Estimated by a model fitted to DFT

Mo (100) on a V3S (110) substrate | ML-estimated r2SCAN+rVV10 | work of separation 5.4 J/m²
Ti3AlN (100) on an orthorhombic SrZrO3 (010) substrate | ML-estimated r2SCAN+rVV10 (remark: this method failed a lab check: work of separation) | work of separation 2.86 J/m²
PtTe (0001) on a Ba2CaWO6 (101) substrate | ML-estimated r2SCAN+rVV10 (remark: this method failed a lab check: work of separation) | work of separation 0.53 J/m²
I4/mmm WSi2(101) on Pnma SrZnO2(001) | ML-estimated r2SCAN+rVV10 (remark: this method failed a lab check: work of separation) | work of separation 1.65 J/m²
NbSi2 (0001) on a Be (0001) substrate | ML-estimated r2SCAN+rVV10 | work of separation 2.95 J/m²
Ni (110) on a BeSe (111)A substrate | ML-estimated r2SCAN+rVV10 (remark: this method failed a lab check: work of separation) | work of separation 2.01 J/m²
KBr (110) (rock salt type) covered by Y (0001) | ML-estimated r2SCAN+rVV10 (remark: this method failed a lab check: a work of adhesion's change between two substrates) | work of separation 0.59 J/m²
SiO2 (001) [I-42d] on an InSe (0001) [P63/mmc] substrate | ML-estimated r2SCAN+rVV10 | work of separation 0.6 J/m²
tetragonal MoO2 (001) on a ferroelectric orthorhombic HfO2 (100) substrate | ML-estimated r2SCAN+rVV10 (remark: this method failed a lab check: work of separation) | work of separation 3.31 J/m²
TmAu (110) on a LaZn5 (11-21) substrate | ML-estimated r2SCAN+rVV10 | work of separation 2.26 J/m²
Fm-3m K2PtCl6(110) on I41/amd GdVO4(100) | ML-estimated r2SCAN+rVV10 | work of separation 0.32 J/m²
BaNbO3 (110) on a NbO (100) substrate | ML-estimated r2SCAN+rVV10 | work of separation 2.31 J/m²
Fm-3m ThP(100) on Im-3m W(110) | ML-estimated r2SCAN+rVV10 | work of separation 2.98 J/m²
Bi12SiO20 (110) on an AgSbF6 (110) substrate | ML-estimated r2SCAN+rVV10 | work of separation 0.55 J/m²
Fm-3m PbS(100) on Immm K2PtS2(011) | ML-estimated r2SCAN+rVV10 | work of separation 0.4 J/m²
Ti3AlC2 (0001) on a MoB2 (01-12) substrate | ML-estimated r2SCAN+rVV10 | work of separation 4.18 J/m²